These calculated values have been blurred a little, so none is exact

| formula | symmetry | system | method | result |
|---|---|---|---|---|
| monoclinic HfO2 | P21/c | substitutional Ca on the Hf sublattice paired with Ta at a Hf site | approximate HSE06 | thermodynamic charge transition level (-2/-3) from the valence band 5.67 eV |
| alpha-Al2O3 | - | C substituting for O adjacent to one N atom in place of a host O atom | approximate HSE06 | transition level above valence band (+1/0) 3.5 eV |